Machine-learned estimates follow: all values approximate what the named method would give, and none is a calculation or measurement. Some random noise has been added.

Note on CaAl2 on Si(001) with Nb at an interstitial site at the interface (remark: an idealized interface): dopant segregation energy with ML-r2SCAN is -1.07 eV.
This section concerns P on a host lattice site at the interface between TiSi2 and Ge(001) (remark: an idealized interface), whose interfacial dopant segregation energy in ML-r2SCAN is -1.3 eV.
We consider the nearest-neighbour configuration of an interstitial Mo atom and one H atom in place of a host O atom in SnO, for which the ML-HSE06 pair binding strength (energy by which the neutral pair lies below its separate neutral constituents) is 1.0 eV.
The predicted relaxed separation work for the TiAl(101)-on-TaB(111) (CrB structure) interface carrying C at 0.79 monolayer coverage (remark: this method has passed no lab check, and failed one on pairs that react), using ML-r2SCAN+rVV10, is about 4.23 J/m2.
With the ML-r2SCAN functional, the interfacial segregation energy for a single H interstitial at an interface site in the Ni/Si(001) stack (remark: an idealized interface) works out to -1.6 eV.
Estimated relaxed adhesion energy (work per area to split the interface, minimized over which surface keeps the impurity) for the NiAl(110)/CoSi2(110) (fluorite structure) boundary decorated with S impurities at 1.3e15 cm⁻² (remark: this method has passed no lab check, and failed one on pairs that react) (ML-r2SCAN+rVV10): 1.13 J/m².
Question: For an extra Na atom between lattice sites and Zr at an interstitial site on neighbouring sites in cubic BN, what is the defect-pair binding energy (all species neutral, positive for attraction) in ML-HSE06? Answer: about 3.16 eV.
When a defect pair in SiGe with an extra B atom between lattice sites next to interstitial Sc is treated with ML-HSE06, the neutral complex binding energy is 1.9 eV.
